Properties predicted by machine learning for materials that may not exist (not simulated directly):

Calculations on 1L-MoSe2/ZrTe2 with ML-r2SCAN+rVV10 yield a work of separation without relaxation of 0.27 J/m^2.
Calculations on 1L-BiOBr/Pd (100) with ML-r2SCAN+rVV10 yield a work of separation without relaxation of 0.80 J/m^2.
Calculations on 1L-HfS2/Re (10-10) with ML-r2SCAN+rVV10 yield a work of separation without relaxation of 2.18 J/m^2.
Calculations on monolayer MoSSe (S side down) on ZrC(100) with ML-r2SCAN+rVV10 yield a work of separation without relaxation of 0.64 J/m^2.
With ML-r2SCAN+rVV10, we obtain for monolayer MoTe2 on TaC(100) a work of separation without relaxation of 0.81 J/m^2.
Calculations on 1L-BiOCl/Re (0001) with ML-r2SCAN+rVV10 yield a work of separation without relaxation of 0.53 J/m^2.
Calculations on 1L-SnS/Al (110) with ML-r2SCAN+rVV10 yield a work of separation without relaxation of 0.94 J/m^2.
Calculations on 1L-MoSSe (Se side down)/VN (100) with ML-r2SCAN+rVV10 yield a work of separation without relaxation of 0.57 J/m^2.
With ML-r2SCAN+rVV10, we obtain for monolayer SnS2 on ZrC(100) a work of separation without relaxation of 0.92 J/m^2.
With ML-r2SCAN+rVV10, we obtain for 1L-HfS2/NiAl (110) a work of separation without relaxation of 0.57 J/m^2.
Calculations on 1L-HfSe2/ZrTe2 with ML-r2SCAN+rVV10 yield a work of separation without relaxation of 0.24 J/m^2.
Calculations on 1L-α-In2Se3 (tetrahedral In down)/TiTe2 with ML-r2SCAN+rVV10 yield a work of separation without relaxation of 0.24 J/m^2.
Calculations on 1L-SnO/Au (110) with ML-r2SCAN+rVV10 yield a work of separation without relaxation of 1.25 J/m^2.
Calculations on 1L-InSe/RuAl (110) with ML-r2SCAN+rVV10 yield a work of separation without relaxation of 2.50 J/m^2.
Calculations on 1L-BiOBr/Ru (10-10) with ML-r2SCAN+rVV10 yield a work of separation without relaxation of 0.71 J/m^2.
Calculations on 1L-MoSe2/Pt3Sn (111) with ML-r2SCAN+rVV10 yield a work of separation without relaxation of 0.92 J/m^2.